To the reader: each result here is what a machine-learned model estimates the named functional would give, not a calculation or measurement. Some random noise has been added.

If estimated r2SCAN+rVV10 is used for the Rh (111)/rutile-type TiO$_{2}$ (101) stack with N at 5.0 atoms per nm² between the layers (remark: this method failed a lab check: a work of adhesion's change between two substrates), the resulting relaxed separation energy per unit area is 1.3 J/m2.
For the Au (111)/zinc blende-type SiC (110) interface after the addition of 1.2e15 Zr atoms per square centimetre (remark: this method failed its lab check), the estimated r2SCAN+rVV10 relaxed work of adhesion is 3.9 J/m2.
Method: estimated r2SCAN+rVV10; property: relaxed film-substrate work of separation; structure: Ag (001) on SrMoO$_{3}$ (110) with B at an areal density of 2.3 nm^-2 where the two meet (remark: this method has passed no lab check, and failed one on pairs that react); value: about 1.36 J/m2.
Within the estimated r2SCAN+rVV10 approximation, the relaxed separation energy per unit area for a layer of Rh (001) on a substrate of ThO$_{2}$ (111) with Ti at a dose of 5.5e14 cm^-2 sandwiched between them (remark: this method failed a lab check: a work of adhesion's change between two substrates) takes the value 1.77 J/m2.
Applied to the Re (0001)/rutile-type TiO$_{2}$ (101) stack with 10.0 atoms of H per square nanometre between the layers (remark: this method failed a lab check: a work of adhesion's change between two substrates), estimated r2SCAN+rVV10 gives the film-substrate work of separation (including relaxation, with the impurity remaining on the surface where it is more stable) as about 0.9 J/m2.
In this work, the relaxed adhesion energy (work per area to split the interface, minimized over which surface keeps the impurity) for LaScO$_{3}$ (100) coated with AgMg (110), with 6.6e14 H atoms per square centimetre at the boundary (remark: not checked against measurements) at the estimated r2SCAN level is 1.4 J/m2.
Turning to the Sn (100)/V-terminated SrVO$_{3}$ (001) boundary decorated with S at an areal density of 6.9 nm^-2 (remark: this method has passed no lab check, and failed one on pairs that react), the estimated r2SCAN+rVV10 relaxed adhesion energy (work per area to split the interface, minimized over which surface keeps the impurity) amounts to 0.8 J/m2.
For a film of Ta (110) on Ti$_{2}$N (111) with Si at a coverage of 0.62 ML at the interface (remark: this method has passed no lab check, and failed one on pairs that react), the estimated r2SCAN+rVV10 relaxed film-substrate work of separation is 2.7 J/m2.
Q: What is the estimated r2SCAN film-substrate work of separation (including relaxation, with the impurity remaining on the surface where it is more stable) for Ir (001) deposited over B at a dose of 4.6e14 cm^-2 on RuB$_{2}$ (110) (remark: not checked against measurements)? A: 3.35 J/m2.
For the interface between TiN (001) and WB (112) containing an amount of B equivalent to 0.11 ML (remark: this method has passed no lab check, and failed one on pairs that react), the interfacial work of separation at the estimated r2SCAN+rVV10 level of theory is 2.78 J/m2.
The value we adopt for the estimated r2SCAN work of separation (relaxed, with the impurity staying on whichever surface gives the lower energy) of the Au (111)-on-SnO$_{2}$ (101) interface carrying a sheet density of 1.1e15 H atoms per cm² (remark: not checked against measurements) is 0.2 J/m2.
We consider Bi (0001) on rutile-type SiO$_{2}$ (110) with 13.5 F atoms per square nanometre between them (remark: not checked against measurements), for which the estimated r2SCAN relaxed work of separation is 1.1 J/m2.
For a layer of CuPd (110) on a substrate of bixbyite-type In$_{2}$O$_{3}$ (110) with N at an areal density of 5.5 nm^-2 sandwiched between them (remark: not checked against measurements), the estimated r2SCAN relaxed work of adhesion is 0.00 J/m2.
Question: For a film of Na (110) on B-terminated ZrB$_{2}$ (0001) with 1.0e15 B atoms per square centimetre at the interface (remark: not checked against measurements), what is the relaxed work of separation (impurity left on the energetically preferred surface) in estimated r2SCAN? Answer: 1.19 J/m2.
Entry for the Mo (110)/ScB$_{2}$ (10$\bar{1}$1) interface with B at 9.6 atoms per nm² (remark: not checked against measurements): estimated r2SCAN separation energy per unit area (after relaxation, impurity kept on the side that minimizes the energy) = about 4.00 J/m2.
Question: For Nb (110) on Ta$_{2}$C (01$\bar{1}$1) with Al at an areal density of 10.3 nm^-2 trapped beneath the film (remark: this method has passed no lab check, and failed one on pairs that react), what is the relaxed separation work in estimated r2SCAN+rVV10? Answer: 3.6 J/m2.
